Neural-network predictions for possibly hypothetical materials:

ML-r2SCAN+rVV10 run on Amm2 KNbO3(100) on P3121 GeO2(10-10) (remark: this method failed a lab check) finished: work of separation = 1.42 J/m²
ML-r2SCAN+rVV10 run on Fm-3m Al(111) on I-42m Ag2BaGeS4(100) (remark: this method failed a lab check) finished: work of separation = 0.80 J/m²
ML-r2SCAN+rVV10 run on Hf₂Ge (101)/BaAl₂Te₄ (100) stack, coincidence cell 2 (remark: this method failed a lab check) finished: work of separation = 1.01 J/m²
ML-r2SCAN+rVV10 run on iridium monosilicide (011)/scandium digermanide (001) stack (remark: this method failed a lab check) finished: work of separation = 2.38 J/m²